Estimates for ideal, clean interfaces

formula  theory  remark  ideal work of separation [J/m²]
rhombohedral trinickel diselenide (01-12) covered by trigonal discandium carbide (0001)  estimated r²SCAN+rVV10  -  2.34
cubic Ba3SnO(111) covered by hexagonal nickel nitride (0001)  estimated r²SCAN+rVV10  -  2.66
tetragonal potassium tetrachloropalladate(II) (100) covered by cubic platinum(100)  estimated r²SCAN+rVV10  this method failed a lab check: work of separation  0.28
cubic LaMg3(100) covered by rhombohedral antimony(0001)  estimated r²SCAN+rVV10  -  1.51
zirconia(210) (polar orthorhombic hafnia type)/strontium(001) interface  estimated r²SCAN+rVV10  this method failed a lab check: a work of adhesion's change between two substrates  1.33
cubic Co2FeGa(111) covered by tetragonal iridium oxide (101)  estimated r²SCAN+rVV10  -  4
Cmcm Zr3AlN(010) on I4/mcm Ta2Ni(110)  estimated r²SCAN+rVV10  -  4.9
zircon-type hafnium silicate (101)/antimony(0001) interface  estimated r²SCAN+rVV10  this method failed a lab check: a work of adhesion's change between two substrates  0.45
cubic K3OI(100) covered by cubic potassium(100)  estimated r²SCAN+rVV10  this method failed a lab check: work of separation  0.41
tetragonal NbBO4(100) covered by tetragonal strontium molybdate (101)  estimated r²SCAN+rVV10  -  0.79
orthorhombic zirconium digermanide (010) covered by cubic NdHg(111)  estimated r²SCAN+rVV10  -  2.29
Pnma Fe3C(010) on Fd-3m LiGa(111)  estimated r²SCAN+rVV10  -  2.24
monoclinic lead sesquioxide (100) covered by cubic MgPd(110)  estimated r²SCAN+rVV10  this method failed a lab check: work of separation  1.95
Fm-3m Cu(100) on Fddd TiSi2(010)  estimated r²SCAN+rVV10  -  2.92
cubic PrMg(110) covered by cubic tantalum(111)  estimated r²SCAN+rVV10  -  2.81
cubic rubidium hexachlorotellurate (111) covered by tetragonal dinickel boride (110)  estimated r²SCAN+rVV10  this method failed a lab check: work of separation  1.2
cubic protactinium nitride (100) covered by hexagonal niobium digermanide (0001)  estimated r²SCAN+rVV10  -  2.52
Pmmn Cu3Sn(001) on R32 Ni3S2(01-12)  estimated r²SCAN+rVV10  -  1.92
monoclinic tantalum trisulfide (10-2) covered by cubic chromium(100)  estimated r²SCAN+rVV10  -  2.32
hexagonal tantalum diboride (10-11) covered by cubic tantalum nitride (100)  estimated r²SCAN+rVV10  -  3.14
tetragonal Cu2HgSiTe4(001) covered by cubic titanium nitride (100)  estimated r²SCAN+rVV10  this method failed a lab check: work of separation  0.98
trigonal selenium(10-10) covered by trigonal ditantalum nitride (10-10)  estimated r²SCAN+rVV10  this method failed a lab check: work of separation  3.17
P-31m Li2ZrF6(10-10) on I4/mmm Sr4P2O(101)  estimated r²SCAN+rVV10  -  0.52
delafossite-type PtCoO2(11−20)/lead(111) interface  estimated r²SCAN+rVV10  this method has passed no lab check, and failed one on pairs that react  1.66
Im-3m K(100) on I41/a SrZnF4(001)  estimated r²SCAN+rVV10  this method failed a lab check: work of separation  0.39
P63/mmc WSe2(0001) on R-3m Ba3P2O8(0001)  estimated r²SCAN+rVV10  -  0.32
cubic LaMg(100) covered by orthorhombic Ru5Si3(100)  estimated r²SCAN+rVV10  -  3.74
Pnma NiSi(001) on Fm-3m Al(110)  estimated r²SCAN+rVV10  -  2.53
orthorhombic gadolinium aluminate (110) covered by rhombohedral manganese titanate (0001)  estimated r²SCAN+rVV10  -  2.02
trigonal Ge2As2Te5(0001) covered by hexagonal tungsten diboride (0001)  estimated r²SCAN+rVV10  this method failed a lab check: work of separation  2.17
trigonal Ho2O2Se(01-11) covered by orthorhombic Pd3Te2(010)  estimated r²SCAN+rVV10  this method failed a lab check: work of separation  0.94
P-6m2 MoP(10-11) on Fddd TiGe2(010)  estimated r²SCAN+rVV10  -  2.98